# Predictions of a model fitted to DFT for real and hypothetical materials (not simulated directly)

We ran ML-r2SCAN+rVV10 with HSE06 band edges on BaTiO₃(112̄0) (R3m) on an AlGaSb₂(100) (P4̄m2) [zincblende (110)] substrate and found that its valence band offset of BaTiO₃ with respect to AlGaSb₂ is -3.60 eV. When DyNiSb(110) (F4̄3m) on a BaTiO₃(112̄0) (R3m) substrate is calculated with ML-r2SCAN+rVV10 with HSE06 band edges (remark: 4f levels left out), the valence band offset of DyNiSb with respect to BaTiO₃ is 3.38 eV. When PbSb₂O₆(101̄1) (P3̄1m) on a Ca₂Ga₂O₅(010) (Ima2) substrate is calculated with ML-r2SCAN+rVV10 with HSE06 band edges, the valence band offset of PbSb₂O₆ with respect to Ca₂Ga₂O₅ is -0.04 eV. When CrSi₂(101̄0) (P6₂22) on a Ta₃I₇(110) (Cmce) substrate is calculated with ML-r2SCAN+rVV10 with HSE06 band edges, the valence band offset of CrSi₂ with respect to Ta₃I₇ is 0.43 eV. When Cc Cu2GeSe3(010) on R3m Sb2TeSe2(0001) is calculated with ML-r2SCAN+rVV10 with HSE06 band edges, the valence band offset of Cu₂GeSe₃ with respect to Sb₂TeSe₂ is 0.01 eV. When KBr(100) (Fm3̄m) on a BAs(100) (F4̄3m) substrate is calculated with ML-r2SCAN+rVV10 with HSE06 band edges, the valence band offset of KBr with respect to BAs is -1.70 eV. We ran ML-r2SCAN+rVV10 with HSE06 band edges on ZnSe(110) (F4̄3m) on a Ga₂O₃(100) (C2/m) substrate, fit 2 and found that its valence band offset of ZnSe with respect to Ga₂O₃ is 2.08 eV. When P-3m1 AgScSe2(10-10) on Ia-3d Y3Al5O12(110) is calculated with ML-r2SCAN+rVV10 with HSE06 band edges, the valence band offset of AgScSe₂ with respect to Y₃Al₅O₁₂ is 3.19 eV.